Estimated by a model fitted to DFT

| compound | theory | remark | result |
|---|---|---|---|
| P6₂22 NbGe₂(101̄0)/Pm3̄m YPt₃(100) interface | surrogate r2SCAN+rVV10 | - | work of interfacial separation 3.85 J/m^2 |
| Pm-3m YbPd(110) on Cmcm ZrGe2(021) | surrogate r2SCAN+rVV10 | - | work of interfacial separation 2.05 J/m^2 |
| Fm3̄m MgS(100)/Pa3̄ FeS₂(100) interface | surrogate r2SCAN+rVV10 | - | work of interfacial separation 1.08 J/m^2 |
| Pbca ZnSb(010) on F-43m LiAlSi(110) | surrogate r2SCAN+rVV10 | - | work of interfacial separation 1.23 J/m^2 |
| P6₃/mmc PtSb(101̄0)/P6₃/mmc TiSe(101̄0) interface | surrogate r2SCAN+rVV10 | - | work of interfacial separation 0.64 J/m^2 |
| Fm-3m LiBr(100) on Pnnm CaCl2(110) | surrogate r2SCAN+rVV10 | - | work of interfacial separation 0.36 J/m^2 |
| P4₂/mnm ZnF₂(100)/I4mm BaSrTi₂O₆(100) [perovskite (110)] interface | surrogate r2SCAN+rVV10 | - | work of interfacial separation 1.68 J/m^2 |
| P6/mmm LaCu₂(0001)/Pm3̄m VTc(111) interface | surrogate r2SCAN+rVV10 | - | work of interfacial separation 4.42 J/m^2 |
| P63/mcm Zr5Al3C(0001) on R-3m KNdS2(0001) | surrogate r2SCAN+rVV10 | this method failed a lab check: work of separation | work of interfacial separation 0.72 J/m^2 |
| Fm-3m CdF2(111) on F-43m GaN(110) | surrogate r2SCAN+rVV10 | - | work of interfacial separation 1.58 J/m^2 |
| P-3m1 TiTe2(0001) on I4/mmm In(001) | surrogate r2SCAN+rVV10 | - | work of interfacial separation 0.54 J/m^2 |
| Mg(0001)/lithiophosphate-type Li₃PO₄(010) | surrogate r2SCAN+rVV10 | this method failed a lab check: a work of adhesion's change between two substrates | work of separation (WoS) 0.42 J/m^2 |
| Cmcm YGe3(001) on Immm Sr2PdO3(001) | surrogate r2SCAN+rVV10 | this method failed a lab check: work of separation | work of interfacial separation 0.97 J/m^2 |
| P6₃/mmc Pt₂Si₃(0001)/Pm3̄m CsPbF₃(100) interface | surrogate r2SCAN+rVV10 | this method failed a lab check: work of separation | work of interfacial separation 0.74 J/m^2 |
| Cmcm YSi(010)/I4̄2d CuAlTe₂(110) interface | surrogate r2SCAN+rVV10 | this method failed a lab check: work of separation | work of interfacial separation 1.31 J/m^2 |
| Cu₃Au(111)/CuAl2-type Ta₂B(101) | surrogate r2SCAN+rVV10 | this method has passed no lab check, and failed one on pairs that react | work of separation (WoS) 3.98 J/m^2 |
| P3₂21 SiO₂(101̄1)/Fm3̄m CdF₂(111) interface | surrogate r2SCAN+rVV10 | - | work of interfacial separation 2.19 J/m^2 |
| P6₃/mmc Zr(0001)/P4/nmm BiOBr(001) interface | surrogate r2SCAN+rVV10 | this method failed a lab check: work of separation | work of interfacial separation 1.01 J/m^2 |
| Pm3̄m CoAl(100)/Fd3̄m Si(100) interface | surrogate r2SCAN+rVV10 | this method failed a lab check: work of separation | work of interfacial separation 6.27 J/m^2 |
| Au(001)/Ti-terminated orthorhombic perovskite-type CaTiO₃(010) | surrogate r2SCAN+rVV10 | this method failed a lab check: a work of adhesion's change between two substrates | work of separation (WoS) 0.86 J/m^2 |
| RuAl(110)/Ta-terminated TaN(0001) (tungsten carbide type) | surrogate r2SCAN+rVV10 | this method has passed no lab check, and failed one on pairs that react | work of separation (WoS) 5.59 J/m^2 |
| F4̄3m GaN(111)A/Fm3̄m ZrO₂(111) interface | surrogate r2SCAN+rVV10 | - | work of interfacial separation 2.11 J/m^2 |
| Cmmm Ta₅B₆(010)/P2₁/c La₂SiO₅(100) interface | surrogate r2SCAN+rVV10 | this method failed a lab check: work of separation | work of interfacial separation 1.33 J/m^2 |
| Pa3̄ PdSb₂(110)/F4̄3m YNiSb(110) interface | surrogate r2SCAN+rVV10 | this method failed a lab check: work of separation | work of interfacial separation 2.03 J/m^2 |
| Pm3̄m Pd₃Sn(110)/I4/mmm Rb₂HgO₂(001) interface | surrogate r2SCAN+rVV10 | this method failed a lab check: work of separation | work of interfacial separation 0.49 J/m^2 |
| P2₁3 PdGa(110)/F4̄3m ZnSe(110) interface | surrogate r2SCAN+rVV10 | this method failed a lab check: work of separation | work of interfacial separation 0.94 J/m^2 |
| R3̄m Sb₂Te₃(0001)/P2₁/m HfS₃(001) interface | surrogate r2SCAN+rVV10 | - | work of interfacial separation 0.3 J/m^2 |
| Fm3̄m NaBr(100)/P4₂/mnm SnO₂(100) interface | surrogate r2SCAN+rVV10 | - | work of interfacial separation 0.29 J/m^2 |
| P3̄m1 HfTe₂(0001)/Fm3̄m K₂S(110) interface | surrogate r2SCAN+rVV10 | this method failed a lab check: work of separation | work of interfacial separation 0.32 J/m^2 |
| Fd3̄m Ag₂MoO₄(111)/P6₃/mmc BN(0001) interface | surrogate r2SCAN+rVV10 | - | work of interfacial separation 0.37 J/m^2 |
| Fm-3m ScSe(100) on C2/m As2Te3(001) | surrogate r2SCAN+rVV10 | this method failed a lab check: work of separation | work of interfacial separation 0.74 J/m^2 |
| Pmmm KAuO₂(011)/P3̄m1 La₂O₃(0001) interface | surrogate r2SCAN+rVV10 | - | work of interfacial separation 0.81 J/m^2 |